tetragonal Y3Mg2Zn (space group P4/mmm), (100) face; ML-DFT-r2SCAN; vacuum work function 3.3 eV